This document contains no calculations or measurements, only machine-learned estimates of what each named method would give. Some random noise has been added.

For an interface holding an amount of Ti equivalent to 0.35 ML between Ir(001) and lithium niobate-type LiTaO3(10-10) (remark: not checked against measurements), the work of adhesion (energy per area to part the interface into relaxed surfaces, leaving the impurity where the energy is lower) at the ML-r2SCAN level of theory is about 2.0 J/m2.
When the Nb(110)-on-ZrO2(100) (polar orthorhombic hafnia structure) interface carrying 10.4 atoms/nm² of H (remark: not checked against measurements) is treated with ML-r2SCAN, the relaxed work of adhesion is about 1.18 J/m².
The work of separation (relaxed, with the impurity staying on whichever surface gives the lower energy) obtained with ML-r2SCAN+rVV10 for the NiAl(110)/N-ended ε-Fe2N-type Ta2N(-12-11) stack with N at a dose of 6.9e14 cm^-2 between the layers (remark: this method has passed no lab check, and failed one on pairs that react) is about 2.7 J/m².
The ML-r2SCAN+rVV10 number for the interfacial work of separation (both surfaces relaxed, impurity retained by the one that binds it more strongly) of the Sn(100)-on-FeSi-type CoSi(110) interface carrying an amount of O equivalent to 1.38 ML (remark: this method has passed no lab check, and failed one on pairs that react) is 1.68 J/m².
Modelling a film of La(111) on B-ended aluminium diboride-type ZrB2(0001) with an amount of F equivalent to 0.57 ML at the interface (remark: not checked against measurements) with ML-r2SCAN, one finds that the impurity-modified work of separation is 3.4 J/m2.
Entry for the interface between Mg(0001) and ζ-Fe2N-type Mo2C(111) containing 2.0 atoms/nm² of H (remark: this method has passed no lab check, and failed one on pairs that react): ML-r2SCAN+rVV10 work of separation after relaxation = 2.9 J/m².
The ML-r2SCAN prediction for the interfacial work of separation (both surfaces relaxed, impurity retained by the one that binds it more strongly) of rock salt-type TiN(001) covered first with O at an areal density of 2.2 nm^-2 and then with Sn(100) (remark: not checked against measurements) is 0.2 J/m2.
The ML-r2SCAN result for the relaxed work of separation of an overlayer of Sc(0001) on B-ended aluminium diboride-type ZrB2(0001) with 4.9 atoms of F per square nanometre at the buried interface (remark: not checked against measurements) is about 6.10 J/m2.
Evaluating the work of separation (relaxed, with the impurity staying on whichever surface gives the lower energy) for Pt(111)/RuO2(110) (rutile structure) with an amount of F equivalent to 3/4 ML between film and substrate (remark: this method has passed no lab check, and failed one on pairs that react) with ML-r2SCAN+rVV10 gives about 1.5 J/m2.
The value we adopt for the ML-r2SCAN+rVV10 relaxed film-substrate work of separation of the Nb(110)/S-ended Ti2SC(0001) (211 MAX structure) stack with 7.9 S atoms per square nanometre between the layers (remark: this method has passed no lab check, and failed one on pairs that react) is 0.7 J/m².
According to ML-r2SCAN, the relaxed work of separation (impurity left on the energetically preferred surface) for Au(001) deposited over 9.0 B atoms per square nanometre on Si-ended FeSi-type CoSi(111) (remark: not checked against measurements) equals about 1.93 J/m2.
Density functional theory with ML-r2SCAN+rVV10 puts the relaxed work of separation (cost per unit area of detaching the film, with the impurity on the more favourable face) for a film of La(111) on CrB-type VB(101) with an amount of Mg equivalent to 1.75 ML at the interface (remark: this method has passed no lab check, and failed one on pairs that react) at 2.06 J/m².
Turning to Al3Sc(111) on Ti-ended aluminium diboride-type TiB2(0001) with Si at an areal density of 1.9 nm^-2 trapped beneath the film (remark: not checked against measurements), the ML-r2SCAN impurity-modified work of separation amounts to 3.0 J/m2.
What does ML-r2SCAN+rVV10 give for the interfacial work of separation of the Al3Sc(111)/TiSi2(111) (C49 structure) stack with 4.9 atoms/nm² of H between the layers (remark: this method has passed no lab check, and failed one on pairs that react)? 1.83 J/m².
ML-r2SCAN relaxed interfacial work of separation for the Cu(111)/B-ended aluminium diboride-type TaB2(0001) interface after the addition of N at a coverage of 0.62 ML (remark: not checked against measurements): 0.4 J/m².
Next is the Os(0001)/GeO2(110) (rutile structure) boundary decorated with an amount of Al equivalent to 0.42 ML (remark: this method failed a lab check: a work of adhesion's change between two substrates), where ML-r2SCAN+rVV10 puts the relaxed separation work (lower of the values for leaving the impurity on the film or on the substrate) at 2.1 J/m2.
At the ML-r2SCAN level, the film-substrate work of separation (including relaxation, with the impurity remaining on the surface where it is more stable) for Cr(110) on TiN(110) (rock salt structure) with 2.6 N atoms per square nanometre between them (remark: not checked against measurements) is about 3.40 J/m2.
